# Neural-network predictions for known or invented materials

We ran ML-r2SCAN meta-GGA on ScYSe3 (Cmcm, #63) and found that its effective electron mass in the c direction is 0.76 m0.
When FePtNbO6 (P-31c) is calculated with ML-r2SCAN+U, the effective electron mass in the c direction is 4.3 m0.
When YSiTe3 (P-31m, #162) is calculated with ML-r2SCAN+rVV10, the effective electron mass in the c direction is 1.15 m0.
When Sr3BO3P (P63/mmc, #194) is calculated with ML-r2SCAN meta-GGA, the effective electron mass in the c direction is 0.43 m0.